Estimated by a model fitted to DFT

cubic SrPd2 (100)/cubic SrF2 (110) stack by ML-r²SCAN+rVV10 (remark: this method failed a lab check: work of separation) => ideal work of separation (W_sep) 0.8 J m⁻²